## SrSiN2 in Cmce
ML-r2SCAN shifted to the HSE06 gap results
refractive index at 589 nm (along c): 2.1